Estimates from a network trained on simulations for known or invented materials (not simulated directly).

N vacancy in CaTa2N4 [Ama2] (in the growth that favours it most) was studied in ML-r2SCAN with HSE06 band edges (remark: further charges may be stable), where its ΔHf (EF = E_VBM + Eg/2) equals -0.42 eV.

Within an ML model of the study of a defect (r2SCAN, against HSE06's band edges), interstitial H in Hf2GeSiO8 [P-1] (remark: further charges may be stable) is found to have a defect formation energy at mid-gap under the most favorable growth conditions of 1.14 eV.

Interstitial Hg in Hg3BeTe4 [P-43m] (in the growth that favours it most) was studied in ML-r2SCAN+rVV10 with HSE06 band edges (remark: further charges may be stable), where its ΔHf (EF = E_VBM + Eg/2) equals 1.42 eV.

Lithium on the calcium site (Li_Ca) in pectolite (NaCa₂Si₃O₈(OH)) (in the growth that favours it most) was studied in ML-r2SCAN with HSE06 band edges (remark: further charges may be stable), where its ΔHf (EF = E_VBM + Eg/2) equals 0.32 eV.

Nitrogen on the oxygen site (N_O) in gallium orthophosphate [P3₁21, No. 152] (in the growth that favours it most) was studied in ML-r2SCAN with HSE06 band edges (remark: further charges may be stable), where its ΔHf (EF = E_VBM + Eg/2) equals 2.51 eV.

Phosphorus on the selenium site (P_Se) in SrGaAlSe₄ [P4/nbm, No. 125] (in the growth that favours it most) was studied in ML-r2SCAN with HSE06 band edges (remark: further charges may be stable), where its ΔHf (EF = E_VBM + Eg/2) equals 1.36 eV.

Within ML-r2SCAN+rVV10 with HSE06 band edges, an interstitial sulfur atom (Sᵢ) in Ca₅Bi₃F [I4/mcm, No. 140] (in the growth that favours it most) (remark: further charges may be stable) is found to have a ΔHf (EF = E_VBM + Eg/2) of 1.39 eV.

Tin on the hafnium site (Sn_Hf) in Sr₇Hf(BO₃)₆ [R3̄, No. 148] (in the growth that favours it most) was studied in ML-r2SCAN with HSE06 band edges (remark: further charges may be stable), where its ΔHf (EF = E_VBM + Eg/2) equals 0.01 eV.

Germanium on the gallium site (Ge_Ga) in CuGa₂AsTe₂ [I4̄m2, No. 119] (in the growth that favours it most) was studied in ML-r2SCAN+rVV10 with HSE06 band edges (remark: further charges may be stable), where its ΔHf (EF = E_VBM + Eg/2) equals 0.79 eV.

Aluminum on the magnesium site (Al_Mg) in Mg₄TeS₃ [I4̄2m, No. 121] was studied in an ML model of the study of a defect (r2SCAN+rVV10, against HSE06's band edges, with one trapped carrier's self-interaction removed) (remark: further charges may be stable), where its defect formation energy at mid-gap under the most favorable growth conditions equals -0.23 eV.

A copper vacancy (V_Cu) in Cu₄Ag₃Ge₂BiS₁₀ [P1̄, No. 2] (in the growth that favours it most) was studied in ML-r2SCAN with HSE06 band edges (remark: further charges may be stable), where its ΔHf (EF = E_VBM + Eg/2) equals 0.13 eV.

Zn vacancy in ZnTi2O2(PO4)2 [P21/c] (in the growth that favours it most) was studied in ML-r2SCAN with HSE06 band edges (remark: further charges may be stable), where its ΔHf (EF = E_VBM + Eg/2) equals 1.85 eV.

Within ML-r2SCAN with HSE06 band edges, sulfur on the fluorine site (S_F) in 4M-yttrium fluoroselenide (in the growth that favours it most) (remark: further charges may be stable) is found to have a ΔHf (EF = E_VBM + Eg/2) of 1.28 eV.

Br on Te's site in GaTeI [Pnma] was studied in an ML model of the study of a defect (r2SCAN+rVV10, against HSE06's band edges, with one trapped carrier's self-interaction removed) (remark: further charges may be stable), where its defect formation energy at mid-gap under the most favorable growth conditions equals 1.11 eV.

Within ML-r2SCAN+rVV10 with HSE06 band edges, silver on the cadmium site (Ag_Cd) in CdZnTe₂ [P4̄m2, No. 115] (in the growth that favours it most) (remark: further charges may be stable) is found to have a ΔHf (EF = E_VBM + Eg/2) of 0.04 eV.

Within an ML model of the study of a defect (r2SCAN, against HSE06's band edges), interstitial Se in La3Ga5O12 [Ia-3d] (remark: further charges may be stable) is found to have a defect formation energy at mid-gap under the most favorable growth conditions of 5.17 eV.